Machine-learning estimates, not calculations

{"compound": "MgO", "space_group": "Fm-3m", "system": "Sc on Mg's site next to interstitial Co", "method": "ML-estimated HSE06", "remark": "shallow levels aren't counted", "energy of the 0/-1 transition above the valence band top [eV]": 6.5}